Properties predicted by machine learning for materials that may not exist:

[ML-r²SCAN] Ca3MgGa3Sn2 (P-62m): negative of the ratio of the real to the imaginary part of the permittivity at 633 nm = 0.2
[ML-r²SCAN] InZn6Cs3Te12 (R3): effective mass of the electron polaron = 0.8 m0